ML-HSE06 + spin-orbit coupling gives the junction between In₀.₂₅Al₀.₇₅As₀.₈₇₅Sb₀.₁₂₅ and AlAs₁₋ₓSbₓ (x = 0.25) on a (001) AlSb substrate (remark: this method failed a lab check) a ΔEv (In₀.₂₅Al₀.₇₅As₀.₈₇₅Sb₀.₁₂₅ relative to AlAs₀.₇₅Sb₀.₂₅) of -0.02 eV. ML-HSE06 + spin-orbit coupling predicts that Al0.4375Ga0.5625As/In0.1875Al0.5625Ga0.25As on InP(001) (remark: this method failed a lab check) has a ΔEv (Al₀.₄₃₇₅Ga₀.₅₆₂₅As relative to In₀.₁₈₇₅Al₀.₅₆₂₅Ga₀.₂₅As) of 0.14 eV. ML-HSE06 + spin-orbit coupling predicts that the junction between CdS and InₓAl₁₋ₓAs (x = 0.8125) on a (110) InP substrate (remark: this method failed a lab check) has a ΔEv (CdS relative to In₀.₈₁₂₅Al₀.₁₈₇₅As) of -1.44 eV. ML-HSE06 + spin-orbit coupling gives the junction between InₓGa₁₋ₓAs (x = 0.4375) and GaAs₁₋ₓPₓ (x = 0.6875) on a (001) InP substrate (remark: this method failed a lab check) a ΔEv (In₀.₄₃₇₅Ga₀.₅₆₂₅As relative to GaAs₀.₃₁₂₅P₀.₆₈₇₅) of -0.02 eV. ML-HSE06 + spin-orbit coupling gives GaN/In0.0625Ga0.9375N on AlN(0001) (remark: this method failed a lab check) a ΔEv (GaN relative to In₀.₀₆₂₅Ga₀.₉₃₇₅N) of -0.13 eV. ML-HSE06 + spin-orbit coupling gives the junction between AlAs₁₋ₓPₓ (x = 0.75) and Si₁₋ₓGeₓ (x = 0.1875) on a (001) GaAs substrate (remark: this method failed a lab check) a ΔEv (AlAs₀.₂₅P₀.₇₅ relative to Si₀.₈₁₂₅Ge₀.₁₈₇₅) of -0.80 eV. ML-HSE06 + spin-orbit coupling gives the junction between GaAs₀.₃₁₂₅P₀.₅₆₂₅Sb₀.₁₂₅ and GaP on a (110) GaAs substrate (remark: this method failed a lab check) a ΔEv (GaAs₀.₃₁₂₅P₀.₅₆₂₅Sb₀.₁₂₅ relative to GaP) of 0.31 eV. ML-HSE06 + spin-orbit coupling gives the junction between InP and Al₀.₂₅Ga₀.₇₅As₀.₄₃₇₅Sb₀.₅₆₂₅ on a (001) GaSb substrate (remark: this method failed a lab check) a ΔEv (InP relative to Al₀.₂₅Ga₀.₇₅As₀.₄₃₇₅Sb₀.₅₆₂₅) of -0.61 eV.